Estimates, from a fitted model

Columns: ML-estimated characteristic Debye temperature [K]; ML-estimated ΔH_f [eV per atom]; ML-estimated polycrystalline bulk modulus [GPa]
Fe2CaSe2O: 259 -1.31 53
CoCr2: 526 0.05 220
Mn2.8Re0.1Tc0.9: 405 -0.06 170
Rh0.9Cd0.1: 420 0.01 230
Rh4Re2Se8: 219 -0.41 80
Nb0.9Ti0.1FeSb: 382 -0.34 150
CeNi2P0.7Ge1.3: 333 -0.83 120
Mg2LaAs2: 332 -1.09 55
MnYC2: 554 -0.41 150
Ir3Ga2: 283 -0.31 250
Mn5N3: 507 -0.40 140
Ga0.2Fe0.8: 394 -0.09 140
Hf6YSi6: 411 -0.85 150
Y2FeGe8: 322 -0.42 90
SmAl2Pd2: 229 -0.91 110
HfTaBe: 291 -0.12 150
Cr5Se4: 278 -0.55 66
LaSe3: 216 -1.48 47
NiNdGe2: 338 -0.77 100
CdS0.18Se0.82: 187 -0.74 55
Pt13Ce: 230 -0.21 240
PtAsO: 296 -0.73 170
TePb6C2O12: 195 -1.32 43
Au2Sn2Dy: 175 -0.55 90
Te3GeH5: 146 0.01 10
In2PtYb: 198 -0.77 90
Sm4CuSn6.8Ge5.2: 252 -0.54 71
ZnN: 447 0.10 130
Sr2Sb3(PO)2 (I4/mmm): 227 -1.34 46
Ta3Ni7: 367 -0.31 210
CoSbSr: 248 -0.58 56
LaNiBTa: 274 -0.38 120